# ML estimates for possibly hypothetical materials

We ran ML-r2SCAN on CaCrLu₂Nb₆O₂₂ (space group I4mm, no. 107) and found that its electron effective mass m* is 1.9 mₑ. We ran ML-r²SCAN+rVV10 on the interface between Fe(110) and Ti-terminated Ti₂AlC(0001) (211 MAX structure) (remark: this method failed a lab check) and found that its work of separation W_sep is 4.9 J/m^2. We ran ML-r2SCAN on a (112̄2)-oriented surface of Ag₃Al₂Cu₃Mg₆ (space group P3m1, no. 156) and found that its work function φ is 3.9 eV. When a cubic Mg₂Sn(111)/cubic SrTiO₃(100) heterostructure is calculated with ML-r²SCAN+rVV10 with HSE06 band edges, the VBO (Mg₂Sn relative to SrTiO₃) is 3.5 eV. When Ag₄As₄Li₅S₁₆Si₃ (space group Pmm2, no. 25) is calculated with ML-r2SCAN, the bulk modulus B is 33 GPa. When a (110)-oriented surface of Ca₃Ga₃N₅ (space group C2/c, no. 15) is calculated with ML-r2SCAN, the ionization potential is 3.5 eV. We ran ML-r2SCAN on glassy Ca₆₇Ta₂₃Cu₁₀ (at.%) (remark: a learned potential made the glass; the modulus is about 15% above a fully relaxed glass's) and found that its tensile modulus is 24 GPa. We ran ML-r²SCAN+rVV10 with HSE06 band edges on an orthorhombic LiC(112)/rhombohedral RbLaO₂(101̄4) heterostructure and found that its VBO (LiC relative to RbLaO₂) is -1.0 eV.